About these data: all values are estimated by a machine-learned model of the named method and are neither calculated nor measured. Some random noise has been added.

The predicted film-substrate work of separation (including relaxation, with the impurity remaining on the surface where it is more stable) for the Sn(100)/Ga₂O₃(100) (β-gallia structure) boundary decorated with zirconium at a dose of 8.9e14 cm^-2 (remark: not checked against measurements), using ML-estimated DFT-r2SCAN, is 2.0 J m-2.
For a layer of Cu(111) on a substrate of B-terminated HfB₂(0001) (aluminium diboride type) with 9.2e14 atoms/cm² of oxygen sandwiched between them (remark: this method has passed no lab check, and failed one on pairs that react), we find the ML-estimated r²SCAN+rVV10 relaxed work of separation to be 1.7 J m-2.
The work of separation (relaxed separated slabs minus the joined interface, per unit area, with the impurity on its preferred side) obtained with ML-estimated DFT-r2SCAN for a layer of Al₃Sc(111) on a substrate of ZrC(001) (rock salt type) with nitrogen impurities at 8.3e14 cm⁻² sandwiched between them (remark: not checked against measurements) is 1.0 J m-2.
Estimated relaxed separation energy per unit area for the CoAl(110)/LiAlO₂(100) (γ-LiAlO2 type) interface after the addition of a sheet density of 7.3e14 hydrogen atoms per cm² (remark: this method failed a lab check: a work of adhesion's change between two substrates) (ML-estimated r²SCAN+rVV10): 0.6 J m-2.
ML-estimated r²SCAN+rVV10 predicts the relaxed separation energy per unit area for an overlayer of W(110) on TaN(101̄0) (tungsten carbide structure) with an amount of fluorine equivalent to 0.92 ML at the buried interface (remark: this method has passed no lab check, and failed one on pairs that react) to be about 0.4 J m-2.
In the case of the CoAl(110)/MoB₂(101̄4) (rhombohedral MoB₂ type) junction incorporating an amount of phosphorus equivalent to 3/4 ML (remark: this method has passed no lab check, and failed one on pairs that react), the work of separation from ML-estimated r²SCAN+rVV10 is 1.70 J m-2.
The short answer is that the ML-estimated DFT-r2SCAN relaxed adhesion energy (work per area to split the interface, minimized over which surface keeps the impurity) for an interface holding 1.9 atoms of chlorine per square nanometre between Ba(110) and TiC(110) (rock salt type) (remark: not checked against measurements) is 2.2 J m-2.
According to ML-estimated r²SCAN+rVV10, the interfacial work of separation (both surfaces relaxed, impurity retained by the one that binds it more strongly) for Sc(0001) on TaN-terminated Ta₂N(112̄1) (ε-Fe2N type) with fluorine at a dose of 5.9e14 cm^-2 between them (remark: this method has passed no lab check, and failed one on pairs that react) equals 2.9 J m-2.
[ML-estimated r²SCAN+rVV10] The interfacial work of separation (both surfaces relaxed, impurity retained by the one that binds it more strongly) for Cu(111) in contact with La₂SiO₅(100) (X1 oxyorthosilicate type) across an interface containing boron impurities at 1.2e15 cm⁻² (remark: this method failed a lab check: a work of adhesion's change between two substrates) is 1.1 J m-2.
The entry for MoSi₂(101) (molybdenum disilicide type) coated with W(110), with aluminum at an areal density of 8.0 nm^-2 at the boundary (remark: not checked against measurements) records the ML-estimated DFT-r2SCAN film-substrate work of separation (including relaxation, with the impurity remaining on the surface where it is more stable) as about 2.91 J m-2.
The short answer is that the ML-estimated DFT-r2SCAN relaxed separation work for the interface between Nb(110) and MoO₂(010) (tugarinovite type) containing fluorine at a coverage of 1/2 ML (remark: not checked against measurements) is 1.19 J m-2.
For the relaxed interfacial work of separation of an overlayer of Sr(001) on TiC(001) (rock salt type) with 1.3e15 magnesium atoms per square centimetre at the buried interface (remark: this method has passed no lab check, and failed one on pairs that react), ML-estimated r²SCAN+rVV10 yields 1.20 J m-2.
In ML-estimated r²SCAN+rVV10, the relaxed work of separation associated with NiAl(110) on Mo₂C(111) (ζ-Fe2N type) with boron at an areal density of 4.1 nm^-2 trapped beneath the film (remark: this method has passed no lab check, and failed one on pairs that react) is 3.60 J m-2.
Using ML-estimated r²SCAN+rVV10, we find that the film-substrate work of separation (including relaxation, with the impurity remaining on the surface where it is more stable) for Ba(110) deposited over an amount of carbon equivalent to 2.25 ML on LaB₆(111) (calcium hexaboride type) (remark: this method has passed no lab check, and failed one on pairs that react) is 1.0 J m-2.
